Values estimated by a neural network.

Calculations on the Ta4GeMn4N (10-16) surface (space group P-6m2, #187) with ML-r2SCAN meta-GGA yield a specific surface energy of 2.41 J m⁻². With ML-r2SCAN meta-GGA, we obtain for Be7SiN6 (space group P31m, #157) a high-frequency dielectric constant ε_∞ (r2SCAN) of 4.41.